# Approximate values from a learned model for materials that may not exist (not simulated directly)

ML ZrSe2/CoSi2(110); ML-r²SCAN+rVV10 with HSE06 band edges (remark: this method failed a lab check); electron barrier: 0.34 eV
ML WS2/ZrSiSe; ML-r²SCAN+rVV10 with HSE06 band edges (remark: this method failed a lab check); electron barrier: 1.16 eV